monoclinic Ca2 Ni1 O8 Ta2 (space group C2/c) by ML-r²SCAN+U → widest phononic band gap 11 cm-1
hexagonal Ag3 B4 Sc1 (space group P6_3/m) by ML-r²SCAN → widest phononic band gap 179 cm-1
monoclinic K2 S5 Sn2 (space group C2/c) by ML-r²SCAN+rVV10 → widest phononic band gap 21 cm-1
rhombohedral Bi1 N16 Zr15 (space group R-3m) by ML-r²SCAN → widest phononic band gap 105 cm-1